SnO2-In2O3-ZnO-Ga2O3 glass (29.1 mol% ZnO, 14.6 mol% In2O3 and 12 mol% Ga2O3, balance SnO2) / ML-r2SCAN+rVV10 (remark: a learned potential made the glass) / dens. 6.29 g/cc